Estimated by a model fitted to DFT

formula, symmetry, system, theory, remark, result
platinum (Pt), -, interstitial H (H_i) diffusion, surrogate r2SCAN meta-GGA, -, migration barrier 0.68 eV
monoclinic HfO2, P21/c, Sn on Hf's site next to interstitial N, ML-HSE06 hybrid DFT, -, "pairing energy ((Sn_Hf–N_i)^-5 formed from Sn_Hf^-2 + N_i^-3, energy cost of separating the pair) -0.76 eV"
monoclinic ZrO2, P21/c, Sb on Zr's site next to Sn on Zr's site, ML-estimated HSE06 hybrid DFT, -, "pairing energy ((Sb_Zr–Sn_Zr)^-3 formed from Sb_Zr^-1 + Sn_Zr^-2, energy cost of separating the pair) -0.14 eV"
alpha-aluminum oxide, -, Co_i-O_i associate, surrogate HSE06 hybrid DFT, -, "pairing energy (Fermi energy at the conduction band edge, energy cost of separating the pair) 0.21 eV"
rutile titanium dioxide, P42/mnm, Mg_Ti-Sr_Ti associate, estimated HSE06 hybrid DFT, -, "pairing energy ((Mg_Ti–Sr_Ti)^-2 formed from Mg_Ti^-2 + Sr_Ti^0, energy cost of separating the pair) 0.41 eV"
4H-SiC, P63mc, Be on C's site next to Pd on Si's site, ML-estimated HSE06 hybrid DFT, shallow levels aren't counted, trap level Et − Ev (0/-1) 1.37 eV
bixbyite scandia, Ia-3, "diffusion of the F_O-V_O complex, 3+ charge state", estimated HSE06 hybrid DFT, -, migration barrier 1.03 eV
beta-gallium(III) oxide, C2/m, Ti_Ga-K_i associate, estimated HSE06 hybrid DFT, shallow levels aren't counted, trap level Et − Ev (+2/+1) 3.13 eV
β-silicon nitride, P63/m, "interstitial Zn (Zn_i) diffusion, 1+ charge state", estimated r2SCAN meta-GGA, -, migration barrier 0.13 eV
alpha-quartz silica, P3221, Be_Si-Se_O associate, surrogate HSE06 hybrid DFT, shallow levels aren't counted, trap level Et − Ev (+3/+2) 0.68 eV
ordered Hf0.5Zr0.5O2, Pc, "La_Hf-Zr_i associate, ordered alloy", ML-predicted HSE06 hybrid DFT, shallow levels aren't counted, trap level Et − Ev (-2/-3) 5.31 eV
diamond cubic Si, Fd-3m, Ag on Si's site next to a vacancy of Si, surrogate HSE06 hybrid DFT, -, "pairing energy (Fermi energy at mid-gap, energy cost of separating the pair) 3.18 eV"